Estimates, from a fitted model

# ML-estimated thermal conductivity [W m⁻¹ K⁻¹]; ML-estimated Debye temperature [K]; ML-estimated average atomic volume [Å³]
CeOSbS2 | 0.91, 260, 21.3
Ta2PtO6 | 7.1, 410, 11.77
Cs2Sn3S4 | 0.81, 160, 32.3
Ga0.01Al0.99Mo4Se8 (F-43m, no. 216) | 3.47, 280, 20.2
MgP | 3.64, 460, 19.67
Sc0.03Al0.97N | 34.5, 930, 10.55
BaGa2Si2 | 6.8, 330, 22.6
Zn4GdB3O10 | 2.67, 440, 11.14
PI4ClF10 | 0.74, 150, 20.3
KScSe2 | 2.75, 280, 25.8
PtSiS | 13.4, 390, 16.04
Sn3P4Pt | 5.2, 310, 21.3
Cs3VTe4 | 0.61, 100, 45.2
Co0.2Ni0.8Ti2O5 | 3.19, 600, 10.74
InFe4P12 | 9.5, 640, 14.00
Ga2BiAs | 6.8, 240, 26.5